ML estimates for real and hypothetical materials (not simulated directly)

Formula, Theory, Remark, Result
"junction between In0.125Ga0.875As0.625Sb0.375 and In0.3125Al0.6875As0.8125Sb0.1875, pseudomorphic on InP(110)", ML-HSE06+SOC, this method failed a lab check, hole barrier from the first layer into the second 0.46 eV
"orthorhombic MoO3(100) on a B2 ThTe(100) substrate, coincidence cell 4", ML-r²SCAN+rVV10, this method failed a lab check, work of separation 4.62 J/m²